BeRh on a-ZrO2
functional: ML-r2SCAN
remark: a learned potential made the glass
work of separation with slabs frozen at the interface geometry: 2.7 J/m^2

RbScGeBr6 (P312)
functional: ML-r2SCAN+rVV10
estimated band gap Eg: 3.0 eV

triclinic Ga3Li3O2F10 (100) (P-1, triclinic), from the bulk band edges
functional: ML-r2SCAN
IP: 7.7 eV

amorphous 53.5La2O3–42.5SiO2–3.9Bi2O3 (mol%)
functional: ML-r2SCAN
remark: a learned potential made the glass
static dielectric constant: 20

orthorhombic ZrGe2O6 (Pmma, orthorhombic)
functional: ML-r2SCAN+U
static k value: 14

monoclinic InZn2SbO6 (P21/m, monoclinic)
functional: ML-GW (G0W0@r2SCAN)
estimated band gap Eg: 3.2 eV

Ir(100)–single-layer BiOI interface
functional: ML-r2SCAN+rVV10 with HSE06 band edges
remark: this method failed a lab check
n-type barrier height: -0.3 eV

amorphous Mo44Te56
functional: ML-r2SCAN+rVV10
remark: a learned potential made the glass
density (d): 6.5 g/cm³

tetragonal PtCoSr2N (P4/mmm, tetragonal)
functional: ML-PBEsol
estimated band gap Eg: 0.0 eV

rhombohedral ScSmO3 (R-3, rhombohedral)
functional: ML-r2SCAN
static k value: 19

orthorhombic Pt3Se2 (Cmmm, orthorhombic)
functional: ML-r2SCAN+rVV10
unscreened plasma frequency: 3.8 eV

tetragonal K2Cl2O4 (P4/nmm, tetragonal)
functional: ML-HSE06
estimated band gap Eg: 4.6 eV

rhombohedral K3B6O10Br (R3m, rhombohedral)
functional: ML-r2SCAN
static k value: 5.6

rhombohedral BaZn4Si2Au6 (10-17) (R3m, rhombohedral)
functional: ML-r2SCAN
work function: 3.9 eV

rhombohedral CdCO3 (R-3c, rhombohedral)
functional: ML-r2SCAN
high-frequency dielectric constant ε∞: 3.1

cubic perovskite-structured SrMoO3(110)–Al(111) interface
functional: ML-r2SCAN+rVV10
remark: this method failed a lab check
interfacial work of separation: 1.8 J/m^2

Hg2MnTe3 (Imm2)
functional: ML-HSE06
estimated band gap Eg: 1.0 eV

AgBiP2Se6 bilayer
functional: ML-r2SCAN+rVV10
remark: this method failed a lab check
work of adhesion: 0.26 J/m^2

tetragonal TaEuNaKO5 (P4/nmm, tetragonal), T = 300 K
functional: ML-r2SCAN
lattice thermal conductivity κl in the absence of isotopic disorder: 3.0 W/(m K)

orthorhombic AlErSi (Cmcm, orthorhombic)
functional: ML-r2SCAN
bulk elastic modulus: 95 GPa

β-NaFeO2-structured LiGaO2(100)–Re(0001) interface
functional: ML-r2SCAN+rVV10 with HSE06 band edges
n-type barrier height: 1.6 eV

amorphous 64B2O3–22P2O5–14Al2O3 (mol%)
functional: ML-r2SCAN with HSE06's shift
remark: a learned potential made the glass; this method failed a lab check
estimated optical gap E_opt from Tauc extrapolation: 7.7 eV

Sc5Si3Se (P63/mcm)
functional: ML-r2SCAN
electrical resistivity at 300 K: 104 micro-ohm cm

TaIr7 (Im-3m), (100) surface
functional: ML-r2SCAN
ΔE_ads(H2O) at the r²SCAN level: -0.8 eV